Machine-learning estimates, not calculations

| crystal | theory | remark | work of separation [J/m^2] |
|---|---|---|---|
| P63/mmc V2AlC(0001) on P2/c ZnWO4(110) | ML-estimated r²SCAN+rVV10 | this method failed a lab check: work of separation | 2.95 |
| Pm-3m YAg(110) on P-3m1 CaMg2As2(0001) | ML-estimated r²SCAN+rVV10 | this method failed a lab check: work of separation | 1.34 |
| P21/m TaSe3(001) on Fm-3m Rh(111) | ML-estimated r²SCAN+rVV10 | - | 1.89 |
| orthorhombic Cu₃Sn(100)/β-Ta₂N(101̄0) interface | ML-estimated r²SCAN+rVV10 | - | 3.13 |
| cubic RuAl(111)/tetragonal GeO₂(100) interface | ML-estimated r²SCAN+rVV10 | this method failed a lab check: work of separation | 1.99 |
| tetragonal CoGa₃(001)/orthorhombic Rh₂S₃(100) interface | ML-estimated r²SCAN+rVV10 | this method failed a lab check: work of separation | 2.25 |
| Pnma Co2Si(001) on Fm-3m Pb(111) | ML-estimated r²SCAN+rVV10 | - | 2.05 |
| monoclinic BiVO₄(111̄)/cubic RbCl(100) interface | ML-estimated r²SCAN+rVV10 | - | 0.43 |
| orthorhombic CuTe(001)/SiC(111)B (F4̄3m) interface | ML-estimated r²SCAN+rVV10 | this method failed a lab check: work of separation | 0.66 |
| hexagonal SrPd₅(101̄0)/β-Mo₂N(001) interface | ML-estimated r²SCAN+rVV10 | - | 3.27 |
| cubic LaPb₃(110)/fcc Rh(100) interface | ML-estimated r²SCAN+rVV10 | - | 2.98 |
| orthorhombic Ag₂SO₄(001)/rhombohedral CaSnF₆(011̄2) interface | ML-estimated r²SCAN+rVV10 | - | 0.68 |
| hexagonal Tc(0001)/orthorhombic ThS₂(100) interface | ML-estimated r²SCAN+rVV10 | this method failed a lab check: work of separation | 1.99 |
| Sn(100)/ζ-Fe2N-structured Mo₂C(101) stack | ML-estimated r²SCAN+rVV10 | this method has passed no lab check, and failed one on pairs that react | 2.5 |
| Sn(100)/anti-CdI2-structured Nb₂C(011̄1) stack | ML-estimated r²SCAN+rVV10 | this method has passed no lab check, and failed one on pairs that react | 2.27 |
| Fm-3m DyH2(110) on P63/mmc InSe(0001) | ML-estimated r²SCAN+rVV10 | this method failed a lab check: work of separation | 0.69 |
| Fd-3m LiGa(111) on Fm-3m Co2MnSn(111) | ML-estimated r²SCAN+rVV10 | - | 2.82 |
| orthorhombic LaYO₃(001)/tetragonal Ba₂CaWO₆(112) interface | ML-estimated r²SCAN+rVV10 | - | 1.97 |
| δ-NbN(100)/wurtzite CuI(112̄0) interface | ML-estimated r²SCAN+rVV10 | this method failed a lab check: work of separation | 0.84 |
| Ag(001) on HfO2(001) (baddeleyite structure) | ML-estimated r²SCAN+rVV10 | this method failed a lab check: a work of adhesion's change between two substrates | 0.83 |
| hexagonal Ti₂AlC(0001)/NaTl-type LiGa(110) interface | ML-estimated r²SCAN+rVV10 | - | 3.05 |
| bcc Ta(110)/cubic K₂PtCl₆(110) interface | ML-estimated r²SCAN+rVV10 | this method failed a lab check: work of separation | 2.12 |
| CrB-type NiB(010)/zircon-type HfSiO₄(110) interface | ML-estimated r²SCAN+rVV10 | this method failed a lab check: work of separation | 0.81 |
| cubic BeSe(110)/monoclinic InTaO₄(010) interface | ML-estimated r²SCAN+rVV10 | - | 1.15 |